A fitted model's guesses for possibly hypothetical materials:

At the ML-r2SCAN+rVV10 level, Tl2Zn3P6F8 [I-43d] shows a m_h* of 1.43 mₑ.